Output of a DFT surrogate for known or invented materials

compound, space group, case, functional, remark, result
TiN(001)/Al2SiO5(101) interface, -, -, ML-r2SCAN+rVV10, this method failed a lab check, ideal work of separation (W_sep) 0.9 J/m2
Ge2As2S7, P21/c, (11-1) surface, ML-r²SCAN, -, surface energy per unit area 0.1 J/m2
cubic GaIn3N4, P-43m, N-on-In antisite, ML-HSE06, further charges may be stable, (+1/0) CTL above the VBM 1.0 eV
amorphous Si0.58Y0.32Al0.1O1.79, -, -, ML-r²SCAN, a learned potential made the glass, energy of formation per atom -3.2 eV/atom
C4H5AgN2, C2/m, -, ML-HSE06, -, estimated electronic band gap 4.1 eV
TaZn, P4/nmm, -, ML-r²SCAN, -, shear modulus 62 GPa
monoclinic B2GeO7Si, C2/m, "(110) face, from the bulk band edges", ML-r²SCAN, -, ionization potential (IP) 8.5 eV
Co(0001) on Ta2O5(100) (B-type pentoxide structure), -, -, ML-r2SCAN+rVV10 with HSE06 band edges, -, n-type Schottky barrier height 1.0 eV